ML-DFT-HSE06 predicts that Ag3 Au1 F12 (R-3c, #167) has a predicted energy band gap of 1.32 eV.
ML-DFT-HSE06 predicts that C28H24Se6 (P-1, #2) has a predicted energy band gap of 2.64 eV.
ML-DFT-HSE06 predicts that Ag1 Cr1 F6 Tl2 (R-3m, #166) has a predicted energy band gap of 4.23 eV.
ML-DFT-HSE06 gives Cd1 Pa2 Te4 Th3 (P4/mmm, #123) a predicted energy band gap of 0.00 eV.
ML-HSE06+D3 predicts that As2 Bi1 O8 Sb1 (Fdd2, #43) has a predicted energy band gap of 4.41 eV.
ML-DFT-HSE06 predicts that Er1 O6 Y3 (Ia-3, #206) (remark: 4f levels left out) has a predicted energy band gap of 5.53 eV.
ML-DFT-HSE06 predicts that Bi2 Ca2 O5 (P21/c, #14) has a predicted energy band gap of 3.06 eV.
ML-DD-RSH-CAM gives Mg6 O8 Sn1 (Fm-3m, #225) a predicted energy band gap of 7.69 eV.
ML-G0W0 with spin-orbit coupling predicts that Al1 F6 O1 Tl3 (P3, #143) has a predicted energy band gap of 4.64 eV.
ML-DFT-HSE06 gives Br2 Ce1 Cl4 O3 Pu2 (P21/m, #11) a predicted energy band gap of 1.53 eV.
ML-DFT-HSE06 predicts that C9H9N3O6RbMo2Ru (P-1, #2) has a predicted energy band gap of 2.75 eV.
ML-DFT-HSE06 predicts that C13H8ClNO3 (P-1, #2) has a predicted energy band gap of 3.02 eV.